Estimates for ideal, clean interfaces

Within ML-estimated r²SCAN+rVV10, a RuAl(110)/MgO(100) stack (remark: this method failed a lab check: work of separation) is found to have a work of separation per unit area of 1.11 J m-2.